# Predictions of a model fitted to DFT for possibly hypothetical materials (not first-principles results)

[ML-r2SCAN with HSE06's shift] amorphous Al18.4Ti9.4Si6.1Ta2.2O64 (remark: a learned potential made the glass; this method failed a lab check): predicted Tauc gap = 4.41 eV
[ML-r2SCAN+rVV10] AlInAs2(100) [zincblende (110)]/AlAs(110) (remark: this method failed a lab check): work of separation = 1.90 J/m²
[ML-r²SCAN] Hf4W7Tc3As2 (P-3m1): predicted band gap = 0.00 eV
[ML-r2SCAN with HSE06 band edges] Pd2Ge on 3C-SiC(001) (remark: this method failed a lab check): electron barrier = 0.67 eV